Q: What does an ML model of a dielectric-dependent hybrid+SOC give for β-Ga0.75Al1.25O3/β-Ga1.5In0.5O3 on β-Al1.5Ga0.5O3(001) (remark: this method failed a lab check)?
A: The conduction band offset ΔEc (positive if lower in β-Al1.25Ga0.75O3) is -1.71 eV.

Task: estimate the ML-r²SCAN result for amorphous Si0.9Mg0.06Y0.04Ox (remark: a learned potential made the glass).
Answer: form. energy -2.94 eV per atom

Task: estimate the ML-r²SCAN result for C15 ScCo2 (remark: without LO-TO splitting).
Answer: top zone-centre optical mode 311 cm-1

Q: What does ML-r²SCAN+rVV10 give for bilayer NaInBr4O12 (remark: this method failed a lab check)?
A: The reversible work of separation per unit interface area is 0.531 J/m^2.

Q: What does ML-r²SCAN give for CaAuAlO4 [P212121]?
A: The predicted band-gap energy is 2.21 eV.

Q: What does an ML model of a dielectric-dependent hybrid+SOC give for SrGe0.75Zr0.25O3/BaSnO3 on SrTiO3(001) (remark: this method failed a lab check)?
A: The conduction band offset ΔEc (positive if lower in SrZr0.25Ge0.75O3) is -1.60 eV.

Q: What does ML-G0W0 with spin-orbit coupling give for Fr2GeOS2 [P-1]?
A: The predicted band-gap energy is 4.72 eV.

Task: estimate the ML-HSE result for Ca4Mg3H14Pd2 [P-3].
Answer: ε_inf 5.40

Task: estimate the ML model of a dielectric-dependent hybrid+SOC result for Sr0.5Pb0.5Ti0.75Ge0.25O3/KTaO3 on BaTiO3(001) (remark: this method failed a lab check).
Answer: valence band offset ΔEv (positive if lower in KTaO3) 0.99 eV

Task: estimate the ML-r²SCAN result for the AlGaN2 (000-1)–V3Sb interface.
Answer: areal energy density of the interface 0.86 J/m^2

Task: estimate the ML-r²SCAN result for Zr6Al6ZnFeGe4 [P-62m].
Answer: rigidity modulus 76 GPa

Q: What does ML-r²SCAN+rVV10 give for amorphous B0.73Ti0.2O0.07 (ρ = 2.511 g/cm³) (remark: a learned potential made the glass)?
A: The Young's modulus is 315 GPa.

Q: What does an ML model of a dielectric-dependent hybrid+SOC give for β-AlGa0.5In0.5O3/β-Ga1.75In0.25O3 on β-AlIn0.25Ga0.75O3(010) (remark: this method failed a lab check)?
A: The conduction band offset ΔEc (positive if lower in β-AlIn0.5Ga0.5O3) is -0.26 eV.

Q: What does ML-r²SCAN give for a neutral Mg vacancy in BaIrMg2 [Cmcm] (Mg-rich)?
A: The defect formation enthalpy ΔHf is 1.63 eV.

Task: estimate the ML-r²SCAN result for Rb6Sc2Te3Se3 (010) [Pbcm].
Answer: γ_surf 0.23 J/m^2

Q: What does ML-r²SCAN give for Ca2VCo2AsO10 [P4mm]?
A: The mh* is 4.0 m_0.

Task: estimate the ML-r²SCAN result for Hf6Mg3Ti3Mo6N20 [P2/m].
Answer: bulk resistivity at room temperature 76 micro-ohm cm

Task: estimate the ML-r²SCAN result for HfC (110) [Fm-3m].
Answer: WF 3.80 eV

Task: estimate the ML-r²SCAN+rVV10 with HSE06 band edges result for orthorhombic InVO4 (011) contacted by bcc W (110) (remark: this method failed a lab check).
Answer: electron injection barrier 0.93 eV

Q: What does ML-r²SCAN give for Ba3Sr2Mg10N10 [P-3m1]?
A: The rigidity modulus is 64 GPa.

Task: estimate the ML-r²SCAN result for BaTiOH4 [Pbcm] (remark: without LO-TO splitting).
Answer: top zone-centre optical mode 1791 cm-1

Task: estimate the ML-r²SCAN result for amorphous Si0.55Sr0.31Al0.14O1.62 (remark: a learned potential made the glass).
Answer: form. energy -3.11 eV per atom

Task: estimate the ML-r²SCAN+rVV10 result for a CuZn (110)/Ta2Si (101) (CuAl2 structure) stack (remark: this method failed a lab check).
Answer: interfacial cleavage energy 3.48 J/m^2

Task: estimate the ML-r²SCAN result for HoMnFe4 [F-43m].
Answer: unscreened plasma frequency 3.55 eV

Task: estimate the ML model of a dielectric-dependent hybrid+SOC result for LaYO3/LaScO3 on La0.5Bi0.5In0.5Y0.5O3(001) (remark: this method failed a lab check).
Answer: valence band offset ΔEv (positive if lower in LaScO3) -0.11 eV

Task: estimate the ML-r²SCAN result for the (101) surface of Ge9Mg7 [P4mm].
Answer: S adsorption energy (r2SCAN) -1.53 eV

Q: What does ML-r²SCAN+rVV10 give for Ta2Te3S (0001) [P-3m1]?
A: The WF is 4.89 eV.

Task: estimate the ML-r²SCAN+rVV10 with HSE06 band edges result for orthorhombic InGaN2 (010) [wurtzite (10-10)] contacted by hexagonal NiSb (10-11) (remark: this method failed a lab check).
Answer: electron injection barrier 0.14 eV

Q: What does ML-PBEsol+SOC give for Y3Sc21Te16P8 [Immm]?
A: The bulk resistivity at room temperature is 49 micro-ohm cm.

Task: estimate the ML-RPBE result for MgMnVO4 (110) [P4_122].
Answer: adsorption energy of atomic nitrogen at the GGA-RPBE level 1.08 eV

Task: estimate the ML-r²SCAN result for Ta as a dilute alloying solute in Mn [I-43m].
Answer: heat of solution ΔH_sol from the pure element -0.21 eV

Task: estimate the ML-HSE06+SOC result for Ga0.125In0.875As/Al0.0625Ga0.9375As0.1875Sb0.8125 on AlP(001) (remark: this method failed a lab check).
Answer: conduction band offset ΔEc (positive if lower in In0.875Ga0.125As) 0.53 eV